| crystal | theory | specific mass [g cm⁻³] |
|---|---|---|
| Ge16Si8As21Te51Se4 glass (at.%) | an ML model of a learned potential | 4.9 |
| amorphous S93Al7 oxide | an ML model of a learned potential | 2.9 |
| amorphous Mg56Si44 oxynitride with 24% N | an ML model of a learned potential | 2.8 |
| Ge27Si3As14S56 glass (at.%) | an ML model of a learned potential | 3.0 |
| amorphous Ge59Al31Ti10 oxide | an ML model of a learned potential | 3.3 |
| Ge17Te41Se42 glass (at.%) | an ML model of a learned potential | 4.7 |
| amorphous Si90Sc10 oxynitride with 12% N | an ML model of a learned potential | 2.4 |
| Si0.61Nb0.39O1.1N0.73 glass | an ML model of a learned potential | 3.7 |
| Si0.67Ta0.33O1.52N0.43 glass | an ML model of a learned potential | 4.2 |
| Ge39Si19As11Se31 glass (at.%) | an ML model of a learned potential | 4.3 |
| Si0.9Al0.1O1.44N0.34 glass | an ML model of a learned potential | 2.4 |
| La2O3–Al2O3–SiO2–SrO glass (33.1 mol% La2O3, 28.2 mol% Al2O3, 27.4 mol% SiO2, 11.3 mol% SrO) | an ML model of a learned potential | 4.5 |